# Learned estimates of DFT results (not calculations)

When the In0.5Ga0.5As0.5625Sb0.4375–CdxMg1−xSe (x = 0.5625) heterointerface (substrate: GaSb(110)) is calculated with ML-HSE06 with spin–orbit coupling (remark: this method failed a lab check), the conduction band lineup (Cd0.5625Mg0.4375Se measured from In0.5Ga0.5As0.5625Sb0.4375) is 0.3 eV.
When BaCu2SiTe4 (P3_121) is calculated with ML-DFT (r2SCAN), the valence-band hole effective mass is 0.6 m0.
We ran ML-DFT (r2SCAN) on KBe2PH2 (Cmcm) and found that its electronic part of the relative permittivity at the r²SCAN level is 3.9.
We ran ML-HSE06 with spin–orbit coupling on the ZnxCd1−xSe (x = 0.4375)–In0.25Al0.125Ga0.625As0.125Sb0.875 heterointerface (substrate: In0.125Al0.875Sb(001)) (remark: this method failed a lab check) and found that its conduction band lineup (In0.25Al0.125Ga0.625As0.125Sb0.875 measured from Zn0.4375Cd0.5625Se) is 0.3 eV.
When the (10-12) surface plane of WRe3C2 (P-6m2) is calculated with ML-DFT (r2SCAN), the S adsorption energy (r2SCAN) is -3.1 eV.
When the (100) surface plane of SrNiAu11 (C2/m) is calculated with ML-DFT (r2SCAN), the workfunction is 4.6 eV.
We ran ML-r²SCAN+rVV10 on amorphous N54Hf26Si20 oxide (remark: a learned potential made the glass) and found that its formation energy relative to the pure elements is -2.3 eV/atom.
When the (111) surface plane of TiGa2Al (I-4m2) is calculated with ML-DFT (r2SCAN), the E_surf is 1.6 J/m².
We ran ML-r²SCAN+rVV10 on AgMg2InTe4 (P-6) (remark: without LO-TO splitting) and found that its highest phonon wavenumber at q = 0 (without LO–TO splitting) is 265 cm-1.
We ran ML-r²SCAN+rVV10 with HSE06 band edges on a Pb(111)/YF3(001) (β-YF3 structure) stack and found that its electron injection barrier is 4.2 eV.
When BiSe2 (P2_1) is calculated with ML-r²SCAN+rVV10 (remark: without LO-TO splitting), the highest phonon wavenumber at q = 0 (without LO–TO splitting) is 243 cm-1.
When Ca3Cu2As4W6 (Fddd) is calculated with ML-DFT (PBEsol), the shear modulus G is 48 GPa.